Estimated by a model fitted to DFT

Calculations on the rhombohedral Ba2PCl(0001)/cubic SiC2N4(111) interface with ML-r2SCAN+rVV10 yield a work of separation of 0.8 J/m². Calculations on a film of Fe(110) on IrO2(110) (rutile structure) with ML-r2SCAN+rVV10 (remark: this method has passed no lab check, and failed one on pairs that react) yield a work of separation of 3.7 J/m². Calculations on the cubic ScAl3(100)/trigonal CaCd2Sb2(0001) interface with ML-r2SCAN+rVV10 (remark: this method failed a lab check: work of separation) yield a work of separation of 1.3 J/m². With ML-r2SCAN+rVV10, we obtain for the orthorhombic CrB(111)/hexagonal ZnO(10-10) interface (remark: this method failed a lab check: work of separation) a work of separation of 1.7 J/m². With ML-r2SCAN+rVV10, we obtain for the hexagonal Ti(10-11)/B2 NdZn(110) interface a work of separation of 2.9 J/m². Calculations on the tetragonal SrGa4(112)/orthorhombic Cr3C2(001) interface with ML-r2SCAN+rVV10 yield a work of separation of 2.6 J/m². With ML-r2SCAN+rVV10, we obtain for P-3m1 Ni2In3(0001) on R-3m KDyS2(10-11) (remark: this method failed a lab check: work of separation) a work of separation of 0.7 J/m². Calculations on the tetragonal TiSb2(110)/rhombohedral Ti5Al2C3(0001) interface with ML-r2SCAN+rVV10 yield a work of separation of 3.2 J/m².